{"compound": "orthorhombic RbCdAlF₆", "space_group": "Imma, #74", "method": "ML-r²SCAN", "high-frequency dielectric constant": 2.06}
{"compound": "hexagonal LaMgHgP₂", "space_group": "P6̄, #174", "method": "ML-r²SCAN", "high-frequency dielectric constant": 13.1}
{"compound": "monoclinic TlRaVS₄", "space_group": "P2₁/m, #11", "method": "ML-r2SCAN and r2SCAN+rVV10", "high-frequency dielectric constant": 5.63}
{"compound": "hexagonal Rb₃GdSc₂O₆", "space_group": "P6₃/mcm, #193", "method": "ML-r²SCAN", "high-frequency dielectric constant": 3.73}
{"compound": "orthorhombic Cs₃VCu₂HF₁₄", "space_group": "Immm, #71", "method": "ML-r2SCAN and r2SCAN+rVV10", "high-frequency dielectric constant": 2.79}
{"compound": "Ag2B2Te3Se", "space_group": "C2", "method": "ML-r²SCAN", "high-frequency dielectric constant ε∞ (r2SCAN)": 9.8}
{"compound": "ScBO3", "space_group": "P63cm", "method": "ML-r²SCAN", "high-frequency dielectric constant ε∞ (r2SCAN)": 3.63}
{"compound": "rhombohedral K₇PbPdTa₇O₂₄", "space_group": "R3m, #160", "method": "ML-r²SCAN", "high-frequency dielectric constant": 5.16}
{"compound": "tetragonal BaSr₂V₂O₈", "space_group": "P4₂/mnm, #136", "method": "ML-r2SCANh", "high-frequency dielectric constant": 3.40}
{"compound": "monoclinic K₂CaZrSe₄", "space_group": "P2/m, #10", "method": "ML-r2SCAN and r2SCAN+rVV10", "high-frequency dielectric constant": 5.86}
{"compound": "ZnInAlSe4", "space_group": "R3m", "method": "ML-HSE06", "high-frequency dielectric constant": 6.29}
{"compound": "orthorhombic Na₇O₂(PO₄)", "space_group": "Pna2₁, #33", "method": "ML-r2SCAN+U and HSE06", "high-frequency dielectric constant": 2.37}
{"compound": "monoclinic Ra₃Al₂N₄", "space_group": "C2/c, #15", "method": "ML-r²SCAN", "high-frequency dielectric constant": 6.18}
{"compound": "K4ZrTa2Zn2S15", "space_group": "P3m1", "method": "ML-HSE06", "high-frequency dielectric constant": 4.84}
{"compound": "CaLaNS", "space_group": "R3m", "method": "ML-HSE06", "high-frequency dielectric constant": 5.85}
{"compound": "monoclinic manganese metagermanate", "space_group": "P2₁/c, #14", "method": "ML-HSE06", "high-frequency dielectric constant": 3.50}
{"compound": "monoclinic SrAl₃SbO₈", "space_group": "P2/c, #13", "method": "ML-r²SCAN", "high-frequency dielectric constant ε∞ (r2SCAN)": 2.95}
{"compound": "Ca3Fe4V6O24", "space_group": "P-1", "method": "ML-r²SCAN", "high-frequency dielectric constant ε∞ (r2SCAN)": 4.52}
{"compound": "orthorhombic calcium telluride", "space_group": "Pnma, #62", "method": "ML-HSE06, on the structure from r2SCAN+rVV10", "ion-clamped dielectric constant from the HSE06 hybrid functional": 6.06}
{"compound": "Zn2SiO4", "space_group": "I-42d", "method": "ML-HSE06", "high-frequency dielectric constant": 3.03}
{"compound": "rhombohedral antimony trioxide", "space_group": "R3̄c, #167", "method": "ML-HSE06, on the structure from r2SCAN+U", "ion-clamped dielectric constant from the HSE06 hybrid functional": 4.39}
{"compound": "monoclinic BiNb₃S₉", "space_group": "C2, #5", "method": "ML-r²SCAN", "high-frequency dielectric constant": 10.1}
{"compound": "tetragonal TePb₂SeO₆", "space_group": "P4₁, #76", "method": "ML-r²SCAN", "high-frequency dielectric constant": 5.29}
{"compound": "orthorhombic RaZnF₄", "space_group": "Cmc2₁, #36", "method": "ML-HSE06", "high-frequency dielectric constant": 2.37}